formula & space group & theory & valence-band spin-splitting constant [eV Å] \\
\hline
BiPS4 & P21/m & ML-r²SCAN + SOC & 0.0000 \\
KSrAs & P4/nmm, no. 129 & ML-r²SCAN + SOC & 0.0000 \\
K2CsScO3 & Cmme, no. 67 & ML-r²SCAN + SOC & 0.0000 \\
MgZn2Se3 & Imm2 & ML-r²SCAN + SOC & 0.0747 \\
Li8GeS6 & Pmn21, no. 31 & ML-r²SCAN + SOC & 0.0692 \\
LiH2SI & P-1, no. 2 & ML-r²SCAN + SOC & 0.0000 \\
RbAg(AsO3)2 & P21/c & ML-r²SCAN + SOC & 0.0000 \\
Lu5NbSiO12 & Pna21, no. 33 & ML-r²SCAN + SOC & 0.0850 \\
Rb4H2FCl & P2/m, no. 10 & ML-r²SCAN + SOC & 0.0000 \\
Cs2PdF6 & Fm-3m, no. 225 & ML-r²SCAN + SOC & 0.0000 \\
SrY2ZrN4 & Cmcm & ML-r²SCAN + SOC & 0.0000 \\
Sr2Cd2In3Bi3O13 & P-1, no. 2 & ML-r²SCAN + SOC & 0.0000 \\
Rb2LiAgCl4 & P4mm, no. 99 & ML-r²SCAN + SOC & 0.0753 \\
BaTa2O3(PO4)2 & R-3c & ML-r²SCAN + SOC & 0.0000 \\
BeSn2Sb3N29 & P-4m2 & ML-r²SCAN + SOC & 0.0111 \\
V2W2O11 & Amm2, no. 38 & ML-r²SCAN + SOC & 0.0761 \\
AgZn(SO4)F & Pnma, no. 62 & ML-r²SCAN + SOC & 0.0000 \\
C22H23ClN2O3 & P1, no. 1 & ML-r²SCAN + SOC & 0.0500 \\
Mg8ThSi7F48 & R-3, no. 148 & ML-r²SCAN + SOC & 0.0000 \\
CuTeSeCl & P21/c, no. 14 & ML-r²SCAN + SOC & 0.0000 \\
Ga3I2Cl & I4/mmm & ML-r²SCAN + SOC & 0.0000 \\
Tl2As2ZrO4 & C2/m & ML-r²SCAN + SOC & 0.0000 \\
C15H17FTe2Se2 & P21/c, no. 14 & ML-r²SCAN + SOC & 0.0000 \\
Hg2I3Br & Pmm2, no. 25 & ML-r²SCAN + SOC & 0.1747 \\